A fitted model's guesses for known or invented materials

| crystal | symmetry | system | functional | remark | result |
|---|---|---|---|---|---|
| Ba5CaAg2As6P2 | No. 1 | - | ML-HSE06 | - | ε∞ 9.6 |
| KRb2AlGa2Se6 | No. 143 | - | ML-r2SCAN | - | bulk modulus B0 23.0 GPa |
| P4/nmm HfSiS(001) on R3m MoS2(0001) | - | - | ML-r2SCAN+rVV10 | this method failed a lab check | work of separation (WoS) 0.30 J/m^2 |
| gallium vanadate | No. 141 | neutral missing Ga atom, Ga-rich | ML-r2SCAN | - | energy of formation 9.68 eV |
| W2Co3Ge(10-11) surface | No. 194 | - | an ML model of the study of adsorption in HSE06 (starting from r2SCAN's structures) | - | energy of chlorine adsorption with the Heyd–Scuseria–Ernzerhof (HSE06) functional -2.01 eV |
| CaFeSi3P | No. 26 | - | ML-r2SCAN | - | formation enthalpy -0.38 eV/atom |
| amorphous Zr53Al21B26 | - | - | ML-r2SCAN | a learned potential made the glass | formation energy per atom (E_form) -0.32 eV/atom |
| PdTe contact to CdS(0001) | - | - | ML-r2SCAN | - | interfacial energy 0.56 J/m^2 |